compound & space group & theory & R (below Eg) \\
\hline
K4Ru2OBr10 & C2/m, #12 & ML-HSE06 & 0.136 \\
yttrium oxyhydroxide & Pnma, #62 & ML-HSE06 & 0.081 \\
CuAsP & P21/c, #14 & ML-HSE06 & 0.323 \\
SrTaV2NO11 & Cc, #9 & ML-HSE06 & 0.090 \\
TiCr2O8 & P-3m1, #164 & ML-HSE06 & 0.133 \\
Cs2Li2TeO4 & P21 & ML-r2SCAN & 0.075 \\
Cu2CoF9 & C2/m & ML-HSE06 & 0.095 \\
ScSbTe3 & P21/c & ML-r2SCAN and r2SCAN+rVV10 & 0.339 \\
tricalcium tungstate & R-3, #148 & ML-r2SCAN & 0.099 \\
Na3Ca2BiO6 & Fddd, #70 & ML-r2SCAN & 0.092 \\
potassium trimolybdate & C2/c, #15 & ML-HSE06 & 0.072 \\
lithium hexafluoroniobate & R-3, #148 & ML-HSE06 & 0.0346 \\
Na10Ti6Be5Si9O40 & Cm, #8 & ML-HSE06 & 0.072 \\
Cs2Mg3TlBi3Te9 & Pmma, #51 & ML-r2SCAN and r2SCAN+rVV10 & 0.256 \\
AcBi2O4Br & P4/mmm, #123 & ML-HSE06 & 0.147 \\
CsZn2KP2O8 & Cmce, #64 & ML-HSE06 & 0.0484 \\
CaMg2Fe3F15 & Pmm2, #25 & ML-r2SCAN+U and HSE06 & 0.0375 \\
BaPbAg2F8 & I-4, #82 & ML-r2SCAN & 0.085 \\
SrSb5O9 & P1, #1 & ML-HSE06 & 0.127 \\
FeZnS2 & I-42d & ML-HSE06 & 0.169 \\
iridium diarsenide & P21/c, #14 & ML-HSE06 & 0.359 \\
Be2(BO3)I & P2/c & ML-r2SCAN & 0.073 \\
InTeO4 & P1, #1 & ML-r2SCAN+U and HSE06 & 0.127 \\
C14H8Cl4N2OS & P-1, #2 & ML-HSE06 & 0.077 \\